Estimated by a model fitted to DFT

## film of Sb2Te(0001) [P-3m1] on NbSb2(001) [C2/m]
ML-predicted r²SCAN+rVV10 results
separation work: 1.49 J/m2

## C2/m Sr2Ru3O10(10-1) on I-42d CuAlS2(101)
ML-predicted r²SCAN+rVV10 results
remark: this method failed a lab check: work of separation
separation work: 1.49 J/m2

## film of Mo2GaC(0001) [P6_3/mmc] on ThIr5(0001) [P6/mmm]
ML-predicted r²SCAN+rVV10 results
separation work: 6.24 J/m2

## P41212 TeO2(101) on Pnma Ca2Si(100)
ML-predicted r²SCAN+rVV10 results
separation work: 2.58 J/m2

## film of Hf3Si2(100) [P4/mbm] on ZnF2(100) [P4_2/mnm]
ML-predicted r²SCAN+rVV10 results
remark: this method failed a lab check: work of separation
separation work: 1.91 J/m2

## film of PdCoO2(0001) [R-3m] on InSe(0001) [R3m]
ML-predicted r²SCAN+rVV10 results
remark: this method failed a lab check: work of separation
separation work: 1.78 J/m2

## R-3m Ca2AsI(10-14) on I-42d CuPN2(101)
ML-predicted r²SCAN+rVV10 results
separation work: 2.07 J/m2

## film of BP(110) [F-43m] on RuSb2(101) [Pnnm]
ML-predicted r²SCAN+rVV10 results
separation work: 1.52 J/m2

## film of Pt2Si(101) [I4/mmm] on Pb(100) [Fm-3m]
ML-predicted r²SCAN+rVV10 results
separation work: 1.86 J/m2

## CuAu(101) on Ta-ended TaB2(0001) (aluminium diboride structure)
ML-predicted r²SCAN+rVV10 results
remark: this method has passed no lab check, and failed one on pairs that react
ideal work of separation (W_sep): 3.99 J/m2

## Pm-3m LaMg(111) on R-3c Al2O3(0001)
ML-predicted r²SCAN+rVV10 results
remark: this method failed a lab check: work of separation
separation work: 2.12 J/m2

## film of TaAs2(20-1) [C2/m] on Hf3AlN(010) [Cmcm]
ML-predicted r²SCAN+rVV10 results
separation work: 3.78 J/m2

## film of PtSi(011) [Pnma] on Nb21S8(100) [I4/m]
ML-predicted r²SCAN+rVV10 results
separation work: 3.08 J/m2

## Fm-3m PtSn2(111) on I4/mmm CaO2(001)
ML-predicted r²SCAN+rVV10 results
remark: this method failed a lab check: work of separation
separation work: 0.87 J/m2

## film of HfH2(101) [I4/mmm] on VN(100) [Fm-3m]
ML-predicted r²SCAN+rVV10 results
separation work: 2.52 J/m2

## film of Nb2C(100) [Pnma] on YNi2(110) [Fd-3m]
ML-predicted r²SCAN+rVV10 results
separation work: 3.7 J/m2

## film of PtGe2(110) [Pnnm] on NaMgF3(010) [Pnma]
ML-predicted r²SCAN+rVV10 results
remark: this method failed a lab check: work of separation
separation work: 0.28 J/m2

## film of ZrC(100) [Fm-3m] on Hf2Ge(211) [I4/mcm]
ML-predicted r²SCAN+rVV10 results
separation work: 2.42 J/m2

## Pnma Pt3Ge2(001) on I41/amd Mo2N(100)
ML-predicted r²SCAN+rVV10 results
separation work: 2.39 J/m2

## C2/m Zn2V2O7(110) on I4/mmm Ca2ZnN2(110)
ML-predicted r²SCAN+rVV10 results
separation work: 1.07 J/m2

## film of FeCo(110) [Pm-3m] on SrF2(110) [Fm-3m]
ML-predicted r²SCAN+rVV10 results
remark: this method failed a lab check: work of separation
separation work: 0.67 J/m2

## film of Ti2GaC(0001) [P6_3/mmc] on Cu3VS4(110) [P-43m]
ML-predicted r²SCAN+rVV10 results
remark: this method failed a lab check: work of separation
separation work: 2.84 J/m2

## film of BiI3(0001) [R-3] on GaP(111)A [F-43m]
ML-predicted r²SCAN+rVV10 results
separation work: 0.62 J/m2

## film of CaGeN2(100) [I-42d] on SnTe(100) [Fm-3m]
ML-predicted r²SCAN+rVV10 results
separation work: 1.42 J/m2